Machine-learning estimates, not calculations

| formula | theory | remark | W_sep [J/m²] |
|---|---|---|---|
| LaNi2(111) [Fd-3m]/AuSn(0001) [P6_3/mmc] | ML-predicted r2SCAN+rVV10 | - | 2.74 |
| LaPt2(111) [Fd-3m]/NbIr3(111) [Pm-3m] | ML-predicted r2SCAN+rVV10 | - | 3.88 |
| Fd-3m LuIr2(100) on Pna21 ZnSiN2(010) | ML-predicted r2SCAN+rVV10 | this method failed a lab check: work of separation | 2.88 |
| Fm-3m Ag(110) on Pnma HfSi(001) | ML-predicted r2SCAN+rVV10 | - | 2.29 |
| nickel(100) [Fm-3m]/barium hexafluorostannate (10-10) [R-3] | ML-predicted r2SCAN+rVV10 | this method failed a lab check: work of separation | 0.5 |
| LuMg(100) [Pm-3m]/hafnium silicate (101) [I4_1/amd] | ML-predicted r2SCAN+rVV10 | this method failed a lab check: work of separation | 2.28 |
| Nb3Si2(110) [P4/mbm]/PtAl(110) [P2_13] | ML-predicted r2SCAN+rVV10 | - | 4.35 |
| R-3m PdCoO2(01-15) on I4/mmm Ba2ZrS4(001) | ML-predicted r2SCAN+rVV10 | this method failed a lab check: work of separation | 1.39 |
| I-42m Cu2WS4(001) on Pca21 ZrO2(110) | ML-predicted r2SCAN+rVV10 | - | 0.5 |
| Fd-3m YPt2(100) on P-3m1 SiTe2(01-11) | ML-predicted r2SCAN+rVV10 | - | 2.25 |
| Pbcn MgNb2O6(100) on R-3c InF3(01-12) | ML-predicted r2SCAN+rVV10 | - | 1.03 |
| cesium dichloroiodide (10-11) [R-3m]/gallium selenide (0001) [P6_3/mmc] | ML-predicted r2SCAN+rVV10 | - | 0.21 |
| calcium hydride chloride (001) [P4/nmm]/ruthenium diselenide (100) [Pa-3] | ML-predicted r2SCAN+rVV10 | - | 0.26 |
| osmium(0001)/PtCoO2(11−20) stack | ML-predicted r2SCAN+rVV10 | this method has passed no lab check, and failed one on pairs that react | 3.04 |
| Yb3Si5(10-11) [P-62m]/Pd3Te2(010) [Cmcm] | ML-predicted r2SCAN+rVV10 | - | 2.4 |
| hafnium disulfide (0001) [P-3m1]/cesium hexafluorogermanate (110) [Fm-3m] | ML-predicted r2SCAN+rVV10 | - | 0.19 |